According to ML-r2SCAN, Ba₆Zn₂Co₃Ag₅Ge₂ (P3m1) has a shear modulus of 14.1 GPa.
According to ML-r2SCAN, the (101̄0) surface plane of Zr₅CuV₃ (P6₃/mcm) has a vacuum work function of 3.67 eV.
According to ML-r2SCAN, crystalline AlW on ZrO₂ (remark: a learned potential made the glass) has an ideal work of separation with unrelaxed surfaces of 2.95 J/m^2.
At the ML-HSE06 + spin-orbit coupling level, GaP0.1875Sb0.8125/In0.5Al0.5As on InP(001) (remark: this method failed a lab check) shows a CBO (In₀.₅Al₀.₅As − GaP₀.₁₈₇₅Sb₀.₈₁₂₅) of -0.29 eV.
At the ML-RPBE level, the (011) surface plane of Co₂V₉ (P2₁/c) shows a RPBE adsorption energy of H of -0.86 eV.
At the ML-r2SCAN+rVV10 and HSE06 level, Zn₄MnTe₄Se (I4̄) shows an εs of 9.6.
According to ML-r2SCAN+rVV10, a Ti(0001) contact to monolayer WSe₂ has a work of separation without relaxation of 1.61 J/m^2.
According to ML-r2SCAN, MgMn₅O₆ (P2₁) has a formation energy from the elements of -2.08 eV per atom.
At the ML-r2SCAN+rVV10 with HSE06 band edges level, a Co(0001) contact to monolayer HfSe₂ (remark: this method failed a lab check) shows an electron Schottky barrier of 0.20 eV.
According to ML-r2SCAN+rVV10 with HSE06 band edges, Ni₃Sn₄(001) (C2/m) on a Sb₂S₃(100) (Pnma) substrate (remark: this method failed a lab check) has an electron Schottky barrier of 0.59 eV.
At the ML-r2SCAN level, ScZn3Al2 (C2/m) shows a predicted band gap of 0.00 eV.
According to ML-r2SCAN+rVV10, a dilute Sc solute in Sb (R-3m) has a solution energy E_sol (elemental solute reference) of -0.68 eV.
According to ML-r2SCAN+rVV10 with HSE06 band edges, P-3m1 Pr2O3(0001) on P-3m1 MgBr2(0001) (remark: 4f levels left out) has a VBO (Pr₂O₃ − MgBr₂) of 1.61 eV.
According to ML-r2SCAN, Zr₂ON (Pm3̄m) has a shear modulus of 93 GPa.
At the ML-HSEsol level, Al₄SnSb₂Te (P4̄2m) shows an ion-clamped dielectric constant of 10.2.
At the ML-r2SCAN level, Sc₂VRh₆ (P6/mmm) shows an unscreened plasma frequency ωp from the r²SCAN functional of 3.98 eV.
At the ML-HSE06 level, substitutional Li on the Sr site in Sr₃GaN₃ (Cmce) (remark: further charges may be stable) shows a (−/0) acceptor level above the valence band of 0.39 eV.
At the ML-r2SCAN+rVV10 level, the (201) surface plane of CrTiS₄ (C2/m) shows a vacuum work function of 6.22 eV.
According to ML-HSE06, the (100) surface plane of RaZnOS (Cmcm) (from the bulk band edges) has an ionisation energy of 4.81 eV.
According to ML-r2SCAN, Ba₈AgP₅ (P222₁) has a shear modulus of 17.6 GPa.
At the ML-r2SCAN+rVV10 level, the (112̄2) surface plane of SrGa₂Te₂ (P6₃/mmc) shows a γ_surf of 0.51 J/m^2.
At the ML-r2SCAN+rVV10 level, Ga2Sb2TeSe4S (P1) shows a shear modulus of 15.2 GPa.
According to ML-r2SCAN+rVV10, a TaC(100) contact to monolayer InSe has a work of separation without relaxation of 0.57 J/m^2.
At the ML-r2SCAN level, a-(TiO₂)₀.₇₆₅(Ta₂O₅)₀.₂₃₅ (remark: a learned potential made the glass) shows a zero-frequency dielectric constant of 25.4.